{"formula": "In0.625Al0.1875Ga0.1875P/Al0.5Ga0.5As on GaAs0.5625P0.4375(001)", "xc": "ML-HSE06 + spin-orbit coupling", "remark": "this method failed a lab check", "valence-band offset (In₀.₆₂₅Al₀.₁₈₇₅Ga₀.₁₈₇₅P minus Al₀.₅Ga₀.₅As) [eV]": -0.27}
{"formula": "interface of In₀.₃₇₅Ga₀.₆₂₅As₀.₈₁₂₅Sb₀.₁₈₇₅ with Al₀.₇₅Ga₀.₂₅As₀.₁₈₇₅Sb₀.₈₁₂₅, pseudomorphic on In₀.₅₆₂₅Al₀.₄₃₇₅As(001)", "xc": "ML-HSE06 + spin-orbit coupling", "remark": "this method failed a lab check", "valence-band offset (In₀.₃₇₅Ga₀.₆₂₅As₀.₈₁₂₅Sb₀.₁₈₇₅ minus Al₀.₇₅Ga₀.₂₅As₀.₁₈₇₅Sb₀.₈₁₂₅) [eV]": -0.15}
{"formula": "interface of In₀.₅₆₂₅Ga₀.₄₃₇₅As with Hg₀.₃₁₂₅Zn₀.₂₅Cd₀.₄₃₇₅S, pseudomorphic on InP(001)", "xc": "ML-HSE06 + spin-orbit coupling", "remark": "this method failed a lab check", "valence-band offset (In₀.₅₆₂₅Ga₀.₄₃₇₅As minus Hg₀.₃₁₂₅Zn₀.₂₅Cd₀.₄₃₇₅S) [eV]": 0.98}
{"formula": "interface of Si₀.₂₈₁₂₅Ge₀.₆₅₆₂₅Sn₀.₀₆₂₅ with Si₀.₄₀₆₂₅Ge₀.₅₉₃₇₅, pseudomorphic on Ge(110)", "xc": "ML-HSE06 + spin-orbit coupling", "remark": "this method failed a lab check", "valence-band offset (Si₀.₂₈₁₂₅Ge₀.₆₅₆₂₅Sn₀.₀₆₂₅ minus Si₀.₄₀₆₂₅Ge₀.₅₉₃₇₅) [eV]": 0.13}
{"formula": "interface of Hg₀.₁₂₅Zn₀.₄₃₇₅Cd₀.₄₃₇₅S₀.₄₃₇₅Te₀.₅₆₂₅ with CdSe, pseudomorphic on InSb(001)", "xc": "ML-HSE06 + spin-orbit coupling", "remark": "this method failed a lab check", "valence-band offset (Hg₀.₁₂₅Zn₀.₄₃₇₅Cd₀.₄₃₇₅S₀.₄₃₇₅Te₀.₅₆₂₅ minus CdSe) [eV]": 0.42}
{"formula": "interface of Al₀.₂₅Ga₀.₇₅As₀.₅P₀.₅ with Ge, pseudomorphic on GaAs(001)", "xc": "ML-HSE06 + spin-orbit coupling", "remark": "this method failed a lab check", "valence-band offset (Al₀.₂₅Ga₀.₇₅As₀.₅P₀.₅ minus Ge) [eV]": -0.89}
{"formula": "In0.5625Ga0.4375As/In0.25Al0.75As0.1875Sb0.8125 on InP(001)", "xc": "ML-HSE06 + spin-orbit coupling", "remark": "this method failed a lab check", "valence-band offset (In₀.₅₆₂₅Ga₀.₄₃₇₅As minus In₀.₂₅Al₀.₇₅As₀.₁₈₇₅Sb₀.₈₁₂₅) [eV]": -0.48}
{"formula": "interface of GaAs₀.₈₇₅P₀.₁₂₅ with In₀.₂₅Al₀.₃₇₅Ga₀.₃₇₅Sb, pseudomorphic on GaAs(001)", "xc": "ML-HSE06 + spin-orbit coupling", "remark": "this method failed a lab check", "valence-band offset (GaAs₀.₈₇₅P₀.₁₂₅ minus In₀.₂₅Al₀.₃₇₅Ga₀.₃₇₅Sb) [eV]": -1.10}
{"formula": "interface of In₀.₃₁₂₅Ga₀.₆₈₇₅As₀.₅Sb₀.₅ with ZnS₀.₃₇₅Te₀.₆₂₅, pseudomorphic on InP(001)", "xc": "ML-HSE06 + spin-orbit coupling", "remark": "this method failed a lab check", "valence-band offset (In₀.₃₁₂₅Ga₀.₆₈₇₅As₀.₅Sb₀.₅ minus ZnS₀.₃₇₅Te₀.₆₂₅) [eV]": 0.81}
{"formula": "In0.8125Al0.1875P/In0.9375Ga0.0625P on InP(001)", "xc": "ML-HSE06 + spin-orbit coupling", "remark": "this method failed a lab check", "valence-band offset (In₀.₈₁₂₅Al₀.₁₈₇₅P minus In₀.₉₃₇₅Ga₀.₀₆₂₅P) [eV]": -0.06}
{"formula": "interface of Si with GaP₀.₃₁₂₅As₀.₆₈₇₅, pseudomorphic on Si(001)", "xc": "ML-HSE06 + spin-orbit coupling", "remark": "this method failed a lab check", "valence-band offset (Si minus GaP₀.₃₁₂₅As₀.₆₈₇₅) [eV]": -0.38}
{"formula": "interface of MgTe with Hg₀.₃₇₅Cd₀.₆₂₅S₀.₃₁₂₅Te₀.₆₈₇₅, pseudomorphic on CdTe(001)", "xc": "ML-HSE06 + spin-orbit coupling", "remark": "this method failed a lab check", "valence-band offset (MgTe minus Hg₀.₃₇₅Cd₀.₆₂₅S₀.₃₁₂₅Te₀.₆₈₇₅) [eV]": -0.69}